Approximate values from a learned model for known or invented materials (not calculations).

[ML-r2SCAN] AlPtSc₂(113) slab (P4/mmm): work function φ = 3.6 eV
[ML-r2SCAN with hybrid band edges] Sc₀.₇Zr₀.₃O₁.₆₅/4H-SiC gate stack (remark: a learned potential made the glass; this method failed a lab check): ΔEc (Sc₀.₇Zr₀.₃O₁.₆₅ relative to 4H-SiC) = 0.5 eV
[ML-r2SCAN] ordered Ba₀.₅Ca₀.₅S (P6₃/mmc): direction-averaged phonon thermal conductivity of the isotopically pure crystal at room temperature from the Boltzmann transport equation with r2SCAN = 4 W/(m·K)
[ML-HSE06 + SOC] In0.5Ga0.5As0.8125P0.1875/In0.6875Ga0.3125As0.5P0.5 on InP(001) (remark: this method failed a lab check): ΔEc (In₀.₆₈₇₅Ga₀.₃₁₂₅As₀.₅P₀.₅ relative to In₀.₅Ga₀.₅As₀.₈₁₂₅P₀.₁₈₇₅) = 0.0 eV
[ML-r2SCAN+rVV10 with HSE06 band edges] Sn (101)/ML WSSe (Se side down) contact (remark: this method failed a lab check): ΦBn = 1.1 eV
[ML-r2SCAN+rVV10] AuNTi₃ (P1): bulk modulus = 180 GPa
[ML-r2SCAN] Rh₃Sn₂Th (P6/mmm): predicted Eg = 0.0 eV
[ML-r2SCAN+rVV10] Al₇BiSnTe₁₃ (Imma): predicted Eg = 1.1 eV